Neural-network predictions (not simulated directly):

Calculations on NaInSe2 in R-3m with ML-r2SCAN+rVV10 and r2SCAN yield a Fröhlich coupling constant α for electrons of 1.22. With ML-r²SCAN, we obtain for Rb2In4O7 in P-31m a Fröhlich coupling constant α for electrons of 1.41. Calculations on LiCd(CO3)(OH) in Pmn2_1 with ML-r²SCAN yield a Fröhlich coupling constant α for electrons of 2.79. Calculations on Mg7NbSn2N9 in P2_1/m with ML-r²SCAN yield a Fröhlich coupling constant α for electrons of 0.99. Calculations on FrK3Li12Ge4O16 in I4/m with ML-r²SCAN yield a Fröhlich coupling constant α for electrons of 3.05. With ML-r²SCAN, we obtain for Cs2Ca2(CO3)3 in R3 a Fröhlich coupling constant α for electrons of 4.3. With ML-r²SCAN, we obtain for SrSnTiO5 in C2/c a Fröhlich coupling constant α for electrons of 3.19. With ML-r2SCAN+rVV10 and r2SCAN, we obtain for CdGaPS in R3m a Fröhlich coupling constant α for electrons of 0.250. With ML-r²SCAN, we obtain for BaC2 in I4/mmm a Fröhlich coupling constant α for electrons of 2.69. Calculations on MgSc2ZrO6 in R3 with ML-r²SCAN yield a Fröhlich coupling constant α for electrons of 5.7. With ML-r²SCAN, we obtain for Cs2HgGe in Cmcm a Fröhlich coupling constant α for electrons of 1.40. With ML-r²SCAN, we obtain for LiPSe in Pbca a Fröhlich coupling constant α for electrons of 1.01. Calculations on HfSnO4 in I-4m2 with ML-r²SCAN yield a Fröhlich coupling constant α for electrons of 1.54. With ML-r²SCAN, we obtain for Na3BO3 in C2/m a Fröhlich coupling constant α for electrons of 3.03. Calculations on Ca7VSi2N9 in P2_1/m with ML-r²SCAN yield a Fröhlich coupling constant α for electrons of 2.76. With ML-r²SCAN, we obtain for PbGe3Se4 in Pm a Fröhlich coupling constant α for electrons of 0.51.